{"formula": "Y2Au2GeSi", "sg": "P3m1, no. 156", "xc": "ML-r²SCAN", "ρ × λ (best axis) [×10⁻¹⁶ Ω m²]": 44.4}
{"formula": "Zn2Sn2As3P", "sg": "P2221", "xc": "ML-r²SCAN", "average longitudinal optical (LO) phonon energy [meV]": 31.8}
{"formula": "calcium silver antimonide CaAgSb", "sg": "F-43m, no. 216", "xc": "ML-r²SCAN+rVV10 and r²SCAN", "largest effective transverse piezoelectric coefficient of a clamped film [C m⁻²]": 0.170}
{"formula": "intermetallic Ba3Pt2Au", "sg": "Cmmm, no. 65", "xc": "ML-r²SCAN", "ε″ (interband, 1.5 eV)": 5.38}
{"formula": "gallium aluminum sulfide Ga3AlS4", "sg": "P6_3mc, no. 186", "xc": "ML-r²SCAN+rVV10 shifted to the HSE06 gap", "absorption coefficient at 589 nm from direct transitions [per μm]": 0.0}
{"formula": "C20H22N2Ir", "sg": "P1, no. 1", "xc": "ML-r²SCAN", "r2SCAN gap without SOC [eV]": 1.43}
{"formula": "aluminum indium oxide Al4In6O15", "sg": "R3, no. 146", "case": "at a temperature of 300 K", "xc": "ML-r²SCAN", "median group velocity of heat-carrying phonons [km/s]": 3.49}
{"formula": "BaAlSbO6", "sg": "P312, no. 149", "xc": "ML-r²SCAN shifted to the HSE06 gap", "index of refraction along c at a wavelength of 589 nm": 1.81}
{"formula": "La3Zn2Au3", "sg": "C222", "xc": "ML-r²SCAN", "AU": 0.91}
{"formula": "GeTiO4", "sg": "P-1, no. 2", "case": "neutral vacancy on the O sublattice (VO), μ_O at the O-rich limit", "xc": "ML-r²SCAN", "variation of the total magnetic moment [μ_B]": 0.00}
{"formula": "ZnGa2TeSe3", "sg": "P1, no. 1", "xc": "ML-r²SCAN with spin–orbit coupling", "magnitude of the valence-band spin splitting [meV]": 0.31}
{"formula": "Sr3AlFeO6", "sg": "R-3c", "xc": "ML-r²SCAN+U", "mh* (ab plane) [mₑ]": 11.4}
{"formula": "intermetallic Y3Co4", "sg": "Immm, no. 71", "xc": "ML-r²SCAN", "d(log moment)/d(log volume)": 0.97}
{"formula": "NaSc6Hf7N14", "sg": "R-3", "xc": "ML-r²SCAN", "ρ × λ (best axis) [×10⁻¹⁶ Ω m²]": 16.6}
{"formula": "SrPdSb", "sg": "P63/mmc", "xc": "ML-r²SCAN+rVV10", "longitudinal elastic wave velocity (vl) [km/s]": 3.82}
{"formula": "C10H6Ni2N4", "sg": "C2/c, no. 15", "xc": "ML-r²SCAN+rVV10", "K/μ": 2.25}
{"formula": "AlPoI", "sg": "Pnma, no. 62", "xc": "ML-r²SCAN+rVV10 shifted to the HSE06 gap", "predicted onset–gap separation (E_onset − E_gap) [eV]": 0.172}
{"formula": "gallium vanadium cerium oxide GaVCeO6", "sg": "P4_2nm, no. 102", "xc": "ML-r²SCAN+U and HSE06", "hydrostatic piezoelectric strain coefficient (magnitude) [pC/N]": 2.76}
{"formula": "actinium platinum gold silicide Ac2PtAu6Si", "sg": "C2/m, no. 12", "xc": "ML-r²SCAN", "density of states at the Fermi level with spin-orbit coupling [per eV per atom]": 0.385}
{"formula": "In0.4375Ga0.5625As0.6875P0.3125/Al0.875Ga0.125As0.375Sb0.625 on InP(001)", "xc": "ML-HSE06 with spin–orbit coupling", "predicted Eg(In0.4375Ga0.5625As0.6875P0.3125) [eV]": 0.86}
{"formula": "BaZnGe2As4", "sg": "I-4", "xc": "ML-r²SCAN shifted to the HSE06 gap", "energy at which direct absorption first reaches 1 per micrometre [eV]": 1.04}
{"formula": "C6H8GdNO9Se", "sg": "P-1", "xc": "ML-r²SCAN+rVV10", "spacing of the two lowest conduction bands in the spin channel of the CBM [eV]": 0.03}
{"formula": "FrCsCd2Pd2F10", "sg": "Imma", "case": "at 300 K", "xc": "ML-r²SCAN", "frequency at 90% cumulative lattice thermal conductivity [cm^-1]": 195}
{"formula": "thorium zirconium tantalum antimonide Th9Zr2Ta2Sb7", "sg": "Cmmm, no. 65", "xc": "ML-r²SCAN", "atomic volume [Å3/atom]": 28.3}